Machine-learning estimates, not calculations

According to estimated r2SCAN+rVV10, Cu3Au(111) on ZrO2(110) (polar orthorhombic hafnia structure) (remark: this method failed a lab check: a work of adhesion's change between two substrates) has an interfacial cleavage energy of 1.2 J m⁻².
At the estimated r2SCAN+rVV10 level, I-42d SiO2(001) on Fm-3m RbBr(100) shows a work of separation (WoS) of 1 J m⁻².
According to estimated r2SCAN+rVV10, the LaInO3 (100)–Cu3Au (111) interface (remark: this method failed a lab check: a work of adhesion's change between two substrates) has an interfacial cleavage energy of 1.3 J m⁻².
At the estimated r2SCAN+rVV10 level, Ba2In2O5 (100) covered by K2UO4 (001) shows a work of separation (WoS) of 0.9 J m⁻².
According to estimated r2SCAN+rVV10, Fd-3m LiGa(110) on Cmcm Ta3N5(001) (remark: this method failed a lab check: work of separation) has a work of separation (WoS) of 1.9 J m⁻².
According to estimated r2SCAN+rVV10, GaSb (100) covered by cubic CuI (100) has a work of separation (WoS) of 0.7 J m⁻².
At the estimated r2SCAN+rVV10 level, Co(0001) on YSi(111) (CrB structure) (remark: this method has passed no lab check, and failed one on pairs that react) shows an interfacial cleavage energy of 3.1 J m⁻².
At the estimated r2SCAN+rVV10 level, GaAs (100) covered by NbSi2 (0001) (remark: this method failed a lab check: work of separation) shows a work of separation (WoS) of 1.8 J m⁻².
At the estimated r2SCAN+rVV10 level, Pbcn FeAl3Si2(001) on P4/mmm BaNb4O6(100) shows a work of separation (WoS) of 3 J m⁻².
According to estimated r2SCAN+rVV10, Mo3Te4 (11-20) covered by TbMg (100) has a work of separation (WoS) of 2.5 J m⁻².
According to estimated r2SCAN+rVV10, cubic La (111) covered by TiTc (100) has a work of separation (WoS) of 3.8 J m⁻².
According to estimated r2SCAN+rVV10, WSi2 (001) covered by CaTi2O4 (021) has a work of separation (WoS) of 3.1 J m⁻².